Source of all values: a machine-learned model estimating the named method's output, not calculations or measurements. Some random noise has been added.

Question: For Cu(111) on Hf-ended aluminium diboride-type HfB2(0001) with P at a coverage of 2/3 ML between them (remark: this method has passed no lab check, and failed one on pairs that react), what is the work of separation in ML-predicted r2SCAN+rVV10? Answer: about 2.0 J/m2.
Density functional theory with ML-predicted r2SCAN puts the segregation energy (energy change on moving the dopant from inside the semiconductor to its most stable interface site) for a substitutional Zn atom in the interfacial region of ErSi/Si(110) (remark: an idealized interface) at -1.7 eV.
ML-predicted r2SCAN segregation energy (energy change on moving the dopant from inside the semiconductor to its most stable interface site) for a single B interstitial at the Si(110) face beneath a layer of Pt (remark: an idealized interface): -4.3 eV.
Evaluating the segregation energy per dopant atom for an interface between Sc (hcp) and Ge(110) containing S substituting for Ge (remark: an idealized interface) with ML-predicted r2SCAN gives about -3.29 eV.
Entry for rutile TiO2 with the La_Ti substitutional defect sitting right next to substitutional Si on the O site: ML-predicted HSE06 association energy (energy released on pairing, with all species neutral) = about 1.78 eV.
Our ML-predicted r2SCAN estimate of the solute segregation energy (energy with the dopant at its preferred interface site less that with it in the semiconductor) for the PtGe2 (CaCl2 type)/Si(110) interface with W at an interstitial site (remark: an idealized interface) is about -2.74 eV.
In ML-predicted r2SCAN, the segregation energy per dopant atom associated with the Na interstitial at the plane of contact between ErGa2 and SiGe(001) (remark: an idealized interface) is about -0.5 eV.
As for a single N interstitial where Ir2Si meets SiGe(001) (remark: an idealized interface), the interface segregation energy with ML-predicted r2SCAN comes out at about -2.22 eV.
Based on ML-predicted HSE06, the binding energy (neutral pair relative to its separate neutral parts, positive if bound) for bixbyite Y2O3 with C substituting for O sitting right next to the O vacancy is estimated at about 3.5 eV.
Q: What is the ML-predicted HSE06 defect-pair binding energy (all species neutral, positive for attraction) for substitutional Na on the Zn site directly beside one As atom in place of a host O atom in wurtzite ZnO? A: about 0.1 eV.
Our ML-predicted r2SCAN estimate of the interface segregation energy (referenced to the dopant inside the semiconductor, negative if the best interface site attracts it) for a single Cl interstitial where Ti2Pd meets SiGe(001) (remark: an idealized interface) is -2.9 eV.
